Co10Er5Si23 in Fmmm, no. 69, (101) face by ML-r2SCAN → meta-GGA (r2SCAN) adsorption energy for *S -2.05 eV
RuY3Sb6 in R-3m, no. 166, (11-20) face by ML-RPBE → Ead of H using RPBE -0.23 eV